Wherever a method is named below, the value is a machine-learned estimate of what it would give, not a calculation or measurement. Some random noise has been added.

For the relaxed separation work (lower of the values for leaving the impurity on the film or on the substrate) for the Cd(0001)/V-terminated SrVO3(001) stack with a sheet density of 1.2e15 Cl atoms per cm² between the layers (remark: this method has passed no lab check, and failed one on pairs that react), the ML-r²SCAN+rVV10 value is 1.0 J/m².
The table lists the ML-r2SCAN meta-GGA relaxed adhesion energy (work per area to split the interface, minimized over which surface keeps the impurity) for TiN(001) covered first with 10.0 atoms of Cl per square nanometre and then with Au(001) (remark: not checked against measurements) as about 0.18 J/m².
ML-r2SCAN meta-GGA puts the impurity-modified work of separation for an overlayer of Cr(110) on Si2N2O(010) with 11.6 atoms/nm² of N at the buried interface (remark: not checked against measurements) at 1.1 J/m².
The short answer is that the ML-r²SCAN+rVV10 relaxed work of separation for CoAl(110) on Mo-terminated Mo3Si(001) with B impurities at 9.1e14 cm⁻² where the two meet (remark: this method has passed no lab check, and failed one on pairs that react) is 4.15 J/m².
For the interfacial work of separation of a layer of Ba(110) on a substrate of LaB6(111) with C at an areal density of 12.1 nm^-2 sandwiched between them (remark: this method has passed no lab check, and failed one on pairs that react), ML-r²SCAN+rVV10 yields 0.9 J/m².
The relaxed separation work (lower of the values for leaving the impurity on the film or on the substrate) that ML-r²SCAN+rVV10 assigns to a film of Nb(110) on MoO2(010) with B at a coverage of 0.80 ML at the interface (remark: this method has passed no lab check, and failed one on pairs that react) is 2.67 J/m².
